Machine-learning estimates for real and hypothetical materials (not simulated directly)

With ML-DFT-r2SCAN, we obtain for amorphous (Si0.71Zr0.29)O2 (remark: a learned potential made the glass) a static dielectric constant of 6.64.

Calculations on the (001) surface of CdMnSiO4 in Imma with ML-r²SCAN+U+rVV10 yield an ionization energy of 5.27 eV.